* amorphous Tm0.8Sn0.2O1.6 on 4H-SiC: ML-r2SCAN with hybrid band edges (remark: a learned potential made the glass; this method failed a lab check; 4f levels left out) electron injection barrier -0.47 eV
* Hf<sub>0.5</sub>Si<sub>0.5</sub>O<sub>1.45</sub>N<sub>0.36</sub>/GaN interface: ML-r2SCAN with hybrid band edges (remark: a learned potential made the glass; this method failed a lab check) electron injection barrier 2.38 eV
* B<sub>0.8</sub>Dy<sub>0.2</sub>O<sub>1.5</sub>/MoSe<sub>2</sub> monolayer interface: ML-r2SCAN with hybrid band edges (remark: a learned potential made the glass; this method failed a lab check; 4f levels left out) electron injection barrier 2.79 eV
* Ga<sub>0.8</sub>Ti<sub>0.2</sub>O<sub>1.16</sub>N<sub>0.29</sub>/4H-SiC interface: ML-r2SCAN with hybrid band edges (remark: a learned potential made the glass; this method failed a lab check) electron injection barrier -0.54 eV
* ZrZnO<sub>3</sub>/GaSb interface: ML-r2SCAN with hybrid band edges (remark: a learned potential made the glass; this method failed a lab check) electron injection barrier 1.43 eV
* amorphous Nd0.7Ta0.3O1.8 on 4H-SiC: ML-r2SCAN with hybrid band edges (remark: a learned potential made the glass; this method failed a lab check; 4f levels left out) electron injection barrier 0.24 eV
* Zr<sub>0.9</sub>In<sub>0.1</sub>O<sub>1.95</sub>/InAlAs<sub>2</sub> interface: ML-r2SCAN with hybrid band edges (remark: a learned potential made the glass; this method failed a lab check) electron injection barrier 1.16 eV
* Si<sub>0.9</sub>Mg<sub>0.1</sub>O<sub>1.16</sub>N<sub>0.5</sub>/4H-SiC interface: ML-r2SCAN with hybrid band edges (remark: a learned potential made the glass; this method failed a lab check) electron injection barrier 2.35 eV
* SiO<sub>1.45</sub>N<sub>0.36</sub>/WSe<sub>2</sub> monolayer interface: ML-r2SCAN with hybrid band edges (remark: a learned potential made the glass; this method failed a lab check) electron injection barrier 2.05 eV
* amorphous Dy2O3 on monolayer MoTe2: ML-r2SCAN with hybrid band edges (remark: a learned potential made the glass; this method failed a lab check; 4f levels left out) electron injection barrier 2.65 eV
* Be<sub>0.8</sub>Ca<sub>0.2</sub>O/GaN interface: ML-r2SCAN with hybrid band edges (remark: a learned potential made the glass; this method failed a lab check) electron injection barrier 2.40 eV
* LuYO<sub>3</sub>/GaN interface: ML-r2SCAN with hybrid band edges (remark: a learned potential made the glass; this method failed a lab check) electron injection barrier 1.32 eV
* Ti<sub>0.6</sub>P<sub>0.4</sub>O<sub>2.2</sub>/Si interface: ML-r2SCAN with hybrid band edges (remark: a learned potential made the glass; this method failed a lab check) electron injection barrier 0.71 eV
* Pr<sub>0.6</sub>Sc<sub>0.4</sub>O<sub>1.5</sub>/Si interface: ML-r2SCAN with hybrid band edges (remark: a learned potential made the glass; this method failed a lab check; 4f levels left out) electron injection barrier 1.75 eV
* Tm<sub>0.8</sub>Al<sub>0.2</sub>O<sub>1.5</sub>/GaAs interface: ML-r2SCAN with hybrid band edges (remark: a learned potential made the glass; this method failed a lab check; 4f levels left out) electron injection barrier 2.03 eV
* Si<sub>0.6</sub>Sc<sub>0.4</sub>O<sub>1.1</sub>N<sub>0.47</sub>/GaN interface: ML-r2SCAN with hybrid band edges (remark: a learned potential made the glass; this method failed a lab check) electron injection barrier 2.50 eV